Estimates for ideal, clean interfaces

ML-r²SCAN+rVV10 run on film of ZnGa2Se4(100) [I-4] on MgS(100) [Fm-3m] finished: W_sep = 0.2 J/m^2
ML-r²SCAN+rVV10 run on film of MoB2(10-14) [R-3m] on TlSbTe2(0001) [R-3m] (remark: this method failed a lab check: work of separation) finished: W_sep = 0.8 J/m^2
ML-r²SCAN+rVV10 run on P-6m2 WC(10-11) on Fm-3m Ag(111) finished: W_sep = 2.7 J/m^2
ML-r²SCAN+rVV10 run on film of TaO2(110) [P4_2/mnm] on Nb21S8(100) [I4/m] finished: W_sep = 1.8 J/m^2